Estimated by a model fitted to DFT

At the surrogate r2SCAN+rVV10 level, Pnma Pt2Ge3(001) on P6/mmm ScB2(11-20) shows an interface separation energy of 3.64 J/m².

According to surrogate r2SCAN+rVV10, P-3m1 MgAl2C2(0001) on R-3m Ba3Nb2O8(0001) has an interface separation energy of 0.63 J/m².